| crystal | method | remark | result |
|---|---|---|---|
| δ-Ni2Si(101)/rock-salt NiO(100) stack, lattice match 2 | ML-r²SCAN+rVV10 with HSE06 band edges | this method failed a lab check | n-type SBH 2.55 eV |
| cubic KZnF3(110)/1T'-MoTe2(001) junction | ML-r²SCAN+rVV10 | this method failed a lab check | work of separation per unit area 0.27 J/m² |